Within ML-DFT-r2SCAN, Na2ZrSi4O11 [C2/c] (remark: without LO-TO splitting) is found to have a maximum zone-center phonon frequency (no LO-TO splitting) of 1155 cm^-1.
Within ML-r2SCAN+rVV10, Mo2OSe3 [P3m1] (remark: without LO-TO splitting) is found to have a maximum zone-center phonon frequency (no LO-TO splitting) of 537 cm^-1.
RbLiEuCdSBr4 [P-1] was studied in ML-r2SCAN+rVV10 (remark: without LO-TO splitting), where its maximum zone-center phonon frequency (no LO-TO splitting) equals 352 cm^-1.
Within ML-DFT-r2SCAN, SrMg3(P2O7)2 [P21/c] (remark: without LO-TO splitting) is found to have a maximum zone-center phonon frequency (no LO-TO splitting) of 1230 cm^-1.
Within ML-DFT-r2SCAN, BaMnAg2Te2F2 [P21] (remark: without LO-TO splitting) is found to have a maximum zone-center phonon frequency (no LO-TO splitting) of 276 cm^-1.
Within ML-DFT-r2SCAN, Sc4Al4O11 [P1] (remark: without LO-TO splitting) is found to have a maximum zone-center phonon frequency (no LO-TO splitting) of 740 cm^-1.
Within ML-r2SCAN+rVV10, Pb3Se2S [Pnma] (remark: without LO-TO splitting) is found to have a maximum zone-center phonon frequency (no LO-TO splitting) of 208 cm^-1.
MgSb2O6 [P42/mnm] was studied in ML-r2SCAN+U (remark: without LO-TO splitting), where its maximum zone-center phonon frequency (no LO-TO splitting) equals 803 cm^-1.
MnTl5BrCl6 [C2221] was studied in ML-r2SCAN+U+rVV10 (remark: without LO-TO splitting), where its maximum zone-center phonon frequency (no LO-TO splitting) equals 230 cm^-1.
LiBa2Al5O10 [P21/m] was studied in ML-DFT-r2SCAN (remark: without LO-TO splitting), where its maximum zone-center phonon frequency (no LO-TO splitting) equals 939 cm^-1.
MgSc2Be2ZnTe14 [R3m] was studied in ML-r2SCAN+rVV10 (remark: without LO-TO splitting), where its maximum zone-center phonon frequency (no LO-TO splitting) equals 422 cm^-1.
Ba3YCr2O9 [P3m1] was studied in ML-r2SCAN+U (remark: without LO-TO splitting), where its maximum zone-center phonon frequency (no LO-TO splitting) equals 795 cm^-1.
ordered RaSe0.75S4.25 [R-3m] was studied in ML-r2SCAN+rVV10 (remark: without LO-TO splitting), where its maximum zone-center phonon frequency (no LO-TO splitting) equals 475 cm^-1.
Within ML-r2SCAN+U, Ba8Nd2TcMo4O24 [R-3m] (remark: without LO-TO splitting) is found to have a maximum zone-center phonon frequency (no LO-TO splitting) of 833 cm^-1.
Pr24Al7InO48 [P1] was studied in ML-r2SCANh (remark: without LO-TO splitting), where its maximum zone-center phonon frequency (no LO-TO splitting) equals 786 cm^-1.
Within ML-r2SCAN+rVV10, DyGaO3 [Pnma] (remark: without LO-TO splitting) is found to have a maximum zone-center phonon frequency (no LO-TO splitting) of 683 cm^-1.
LiLa3SiS7 [P63] was studied in ML-DFT-r2SCAN (remark: without LO-TO splitting), where its maximum zone-center phonon frequency (no LO-TO splitting) equals 548 cm^-1.
Within ML-DFT-r2SCAN, Ra2HfZrO6 [R3] (remark: without LO-TO splitting) is found to have a maximum zone-center phonon frequency (no LO-TO splitting) of 755 cm^-1.
ordered Cd0.25Zn0.75O [Pmn21] was studied in ML-DFT-r2SCAN (remark: without LO-TO splitting), where its maximum zone-center phonon frequency (no LO-TO splitting) equals 542 cm^-1.
Ge2P2Se5 [P-4c2] was studied in ML-r2SCAN+rVV10 (remark: without LO-TO splitting), where its maximum zone-center phonon frequency (no LO-TO splitting) equals 415 cm^-1.
Al6V7NiPd3 [I4/mmm] was studied in ML-DFT-r2SCAN (remark: without LO-TO splitting), where its maximum zone-center phonon frequency (no LO-TO splitting) equals 380 cm^-1.
Within ML-HSE06+D3, Zn2AlSbSe2 [Imm2] (remark: without LO-TO splitting) is found to have a maximum zone-center phonon frequency (no LO-TO splitting) of 378 cm^-1.
Be4MoO7 [F-43m] was studied in ML-DFT-r2SCAN (remark: without LO-TO splitting), where its maximum zone-center phonon frequency (no LO-TO splitting) equals 965 cm^-1.
Within ML-DFT-r2SCAN, K2SmF5 [Pnma] (remark: without LO-TO splitting) is found to have a maximum zone-center phonon frequency (no LO-TO splitting) of 431 cm^-1.
Within ML-r2SCANh, Hf2MgTiV2O8 [P21] (remark: without LO-TO splitting) is found to have a maximum zone-center phonon frequency (no LO-TO splitting) of 690 cm^-1.
K3Ra2UO6 [C2/m] was studied in ML-PBEsol+U (remark: without LO-TO splitting), where its maximum zone-center phonon frequency (no LO-TO splitting) equals 531 cm^-1.
Within ML-DFT-r2SCAN, Bi2InGaO6 [P21/c] (remark: without LO-TO splitting) is found to have a maximum zone-center phonon frequency (no LO-TO splitting) of 607 cm^-1.
LiBSiO4 [P31c] was studied in ML-DFT-HSE06 (remark: without LO-TO splitting), where its maximum zone-center phonon frequency (no LO-TO splitting) equals 1199 cm^-1.
Within ML-r2SCAN+rVV10, Cu2PF [P6/mmm] (remark: without LO-TO splitting) is found to have a maximum zone-center phonon frequency (no LO-TO splitting) of 445 cm^-1.
Within ML-DFT-r2SCAN, Sc24V4Co7AsC28 [Imm2] (remark: without LO-TO splitting) is found to have a maximum zone-center phonon frequency (no LO-TO splitting) of 994 cm^-1.
Within ML-DFT-r2SCAN, SrNdAlGeO6 [Pc] (remark: without LO-TO splitting) is found to have a maximum zone-center phonon frequency (no LO-TO splitting) of 773 cm^-1.
Au8Sn2Si [C2/m] was studied in ML-DFT-r2SCAN (remark: without LO-TO splitting), where its maximum zone-center phonon frequency (no LO-TO splitting) equals 254 cm^-1.